ML-r2SCAN+rVV10 gives the (20-23) facet of Mg₃SbN (P6₃/mmc) an E_vac − E_VBM of 4.15 eV.
ML-DFT (r2SCAN) gives the (0001) facet of CsSb₃O₆(SeO₃)₂ (R32) an E_vac − E_VBM of 5.27 eV.